Within ML-r2SCAN, Mg7Sc3Ag4Ge21Rh36 (P1) is found to have a 450 nm reflectance of 47.3 %. Within ML-r2SCAN, NiZnAl4 (No. 124) is found to have a 450 nm reflectance of 69.9 %. Within ML-r2SCAN, Sr2Pd3Ga (R3m) is found to have a 450 nm reflectance of 47.5 %. Within ML-r2SCAN, Cu2AgAl4Si3 (No. 115) is found to have a 450 nm reflectance of 62.8 %. Within ML-r2SCAN+rVV10, Mn6V2NiSe15 (P63mc) is found to have a 450 nm reflectance of 38.1 %. TiNb2Mo (P4/mmm) was studied in ML-r2SCAN, where its 450 nm reflectance equals 55.9 %. Within ML-r2SCAN, SrCaAl22Cu2 (C2/m) is found to have a 450 nm reflectance of 80.3 %. Ba2Ca8Mg (No. 123) was studied in ML-r2SCAN, where its 450 nm reflectance equals 56.6 %. NiSn2Sb (I-42d) was studied in ML-r2SCAN+rVV10, where its 450 nm reflectance equals 60.3 %. La3Ni2In3 (No. 12) was studied in ML-r2SCAN, where its 450 nm reflectance equals 51.6 %. Within ML-r2SCAN, LaRuGa6 (No. 123) is found to have a 450 nm reflectance of 52.7 %. Sc2MnSn4 (No. 38) was studied in ML-r2SCAN, where its 450 nm reflectance equals 53.8 %.